Machine-learning estimates, not calculations

ML-r2SCAN+rVV10 run on Pm-3m LaZn(110) on F-43m TiCoSb(110) (remark: this method failed a lab check: work of separation) finished: work of interfacial separation = 2.42 J/m²
ML-r2SCAN+rVV10 run on Pt(100) on Bi2O2Te(101) (remark: this method failed a lab check: work of separation) finished: work of interfacial separation = 2.21 J/m²
ML-r2SCAN+rVV10 run on Ni3Ge(111) on tetragonal MoO2(101) finished: work of interfacial separation = 1.96 J/m²
ML-r2SCAN+rVV10 run on LaB6(111) on Ba2ZrO4(001) (remark: this method failed a lab check: work of separation) finished: work of interfacial separation = 0.79 J/m²
ML-r2SCAN+rVV10 run on TiRu(111) on HfB12(100) finished: work of interfacial separation = 4.61 J/m²
ML-r2SCAN+rVV10 run on Hf2Si(001) on SrMg(100) finished: work of interfacial separation = 2.33 J/m²
ML-r2SCAN+rVV10 run on R-3m RbDyO2(10-14) on Fm-3m CeO2(111) finished: work of interfacial separation = 0.97 J/m²
ML-r2SCAN+rVV10 run on Fm-3m ScSb(100) on Fm-3m Ag(100) finished: work of interfacial separation = 1.65 J/m²
ML-r2SCAN+rVV10 run on Sb2Te(0001) on LaInO3(110) (remark: this method failed a lab check: work of separation) finished: work of interfacial separation = 0.39 J/m²
ML-r2SCAN+rVV10 run on Ni(110) on YGe3(001) finished: work of interfacial separation = 3.45 J/m²
ML-r2SCAN+rVV10 run on La4Ti3O12(01-12) on MgB9N(0001) finished: work of interfacial separation = 1.95 J/m²
ML-r2SCAN+rVV10 run on Au(001) bonded to ZrO2(101) (tetragonal zirconia type) (remark: this method failed a lab check: a work of adhesion's change between two substrates) finished: work of separation (WoS) = 0.73 J/m²
ML-r2SCAN+rVV10 run on Na(110) on GaS(0001) (remark: this method failed a lab check: work of separation) finished: work of interfacial separation = 0.5 J/m²
ML-r2SCAN+rVV10 run on MnPt(001) on CoSi(100) finished: work of interfacial separation = 3.68 J/m²
ML-r2SCAN+rVV10 run on Fm-3m Ag(110) on I4/mcm Ni2B(110) finished: work of interfacial separation = 2.58 J/m²
ML-r2SCAN+rVV10 run on Pm-3m CoAl(110) on I-42d CuInS2(110) (remark: this method failed a lab check: work of separation) finished: work of interfacial separation = 1.68 J/m²
ML-r2SCAN+rVV10 run on KErTe2(0001) on Sr2NBr(0001) finished: work of interfacial separation = 0.19 J/m²
ML-r2SCAN+rVV10 run on MgPd(111) on HoTl(111) finished: work of interfacial separation = 2.62 J/m²
ML-r2SCAN+rVV10 run on Sb(0001) on HfC(110) (rock salt structure) (remark: this method has passed no lab check, and failed one on pairs that react) finished: work of separation (WoS) = 1.89 J/m²
ML-r2SCAN+rVV10 run on Ta(100) on cubic CdS(110) (remark: this method failed a lab check: work of separation) finished: work of interfacial separation = 2.32 J/m²
ML-r2SCAN+rVV10 run on Zr3Al3C5(0001) on Ba2ZnN2(110) (remark: this method failed a lab check: work of separation) finished: work of interfacial separation = 1.53 J/m²
ML-r2SCAN+rVV10 run on NbGa3(101) on BaAg5(11-21) finished: work of interfacial separation = 1.96 J/m²
ML-r2SCAN+rVV10 run on TaSi2(0001) on Fe3Al(110) finished: work of interfacial separation = 4.28 J/m²
ML-r2SCAN+rVV10 run on MnIr(112) on PbI2(0001) [4H polytype] (remark: this method failed a lab check: work of separation) finished: work of interfacial separation = 0.79 J/m²